Estimated by a model fitted to DFT

crystal & symmetry & system & method & result \\
\hline
3C-carborundum & - & C-vacancy-assisted migration of C-site Ru, charge state -2 & estimated r²SCAN & migration barrier 4.8 eV \\
HfO2 & Pca21 & Ag migration by the interstitial mechanism, polar orthorhombic, charge +2 & ML-predicted HSE & migration barrier 1.73 eV \\
α-aluminium oxide & - & Co in an interstitial position complexed with Na in an interstitial position (Co_i–Na_i) & ML-HSE & binding energy (isolated defects minus complex) for p-type limit, EF = Ev -0.9 eV \\